Calculated results with some random noise added

At the approximate r2SCAN level, Ag interstitial in charge state +1 in InGaZnO4 in P2/m (ordered crystalline) shows a long-range migration barrier (along [0 1 0]) of 0.76 eV.
At the approximate HSE06 level, W on the Hf site paired with Y in place of one Hf atom in monoclinic HfO2 shows a fixed-charge binding energy for W_Hf(+2) + Y_Hf(-1) → W_Hf–Y_Hf(+1) of 0.28 eV.
According to approximate HSE06, the P_Si-P_Si pair in 4H-SiC has a binding energy of the +1 complex of 0.07 eV.
At the approximate HSE06 level, Ge replacing an Al atom next to Ti on the Al site in sapphire (Al2O3) shows a CBM-referenced depth of ε(+2/+1) of 4.47 eV.